formula & method & dipole-induced potential shift at the interface [eV] \\
\hline
trigonal SiO$_{2}$(10$\bar{1}$0)/tetragonal Ba$_{2}$HfS$_{4}$(001) & ML-r²SCAN+rVV10 & 3.5 \\
hexagonal Hf$_{2}$S(0001)/cubic ZnSe(110) & ML-r²SCAN+rVV10 & 0.4 \\
face-centered cubic Ag(111)/cubic AlSb(111)B & ML-r²SCAN+rVV10 & -0.3 \\
rhombohedral BaGeF$_{6}$(01$\bar{1}$2)/rhombohedral AlF$_{3}$(10$\bar{1}$4), coincidence cell 2 & ML-r²SCAN+rVV10 & -2.7 \\
rhombohedral B(10$\bar{1}$1)/orthorhombic FeSe$_{2}$(010) & ML-r²SCAN+rVV10 & 0.2 \\
rhombohedral RbSmS$_{2}$(0001)/hexagonal InN(0001)A & ML-r²SCAN+rVV10 & -2.4 \\
tetragonal Sr$_{2}$ZnN$_{2}$(001)/trigonal Te(10$\bar{1}$0) & ML-r²SCAN+rVV10 & -2.7 \\
P63mc CdS(11-20) on Pnma SnSe(100), fit 2 & ML-r²SCAN+rVV10 & 0.5 \\
R-3m Ca2AsI(10-14) on Ibam Ba2ZnSb2(010) & ML-r²SCAN+rVV10 & 0.3 \\
trigonal Si$_{3}$N$_{4}$(10$\bar{1}$0)/trigonal SiO$_{2}$(10$\bar{1}$0) & ML-r²SCAN+rVV10 & -0.8 \\
Fm-3m Au(111) on Fd-3m Gd2Ti2O7(110) & ML-r²SCAN+rVV10 & 1.1 \\
P63/mmc WSe2(0001) on I41/amd Mg2NF(001) & ML-r²SCAN+rVV10 & 0.3 \\
cubic NaCl(100)/orthorhombic Na$_{2}$S$_{5}$(011) & ML-r²SCAN+rVV10 & 0.0 \\
C2/m HgCdO2(11-1) on P21/c TaON(100) & ML-r²SCAN+rVV10 & -1.5 \\
F-43m InP(110) on P-43m Cu3NbSe4(100) & ML-r²SCAN+rVV10 & 0.6 \\
triclinic Mg$_{2}$V$_{2}$O$_{7}$(001)/tetragonal KN$_{3}$(101) & ML-r²SCAN+rVV10 & 0.8 \\